Estimates, from a fitted model

# ML-estimated highest Γ-point phonon frequency [cm-1]; ML-estimated Debye temperature θ_D [K]; ML-estimated shear modulus μ [GPa]; ML-estimated bulk modulus [GPa]
NaBrF₆, 598, 234, 9.6, 16
Mn1.83Fe1.17NiN0.87, 540, 408, 76, 130
V₂CuO₄, 683, 494, 54, 180
Ba₁₀Si₃O₁₆, 888, 314, 38.1, 79
K₂NaGdF₆, 460, 318, 21.5, 42
Ta₃Br₈, 280, 149, 12.6, 22
In₀.₁₁Sn₀.₈₉S, 287, 217, 18.7, 34
SbHN₂ (P2₁2₁2₁), 2412, 326, 27.0, 37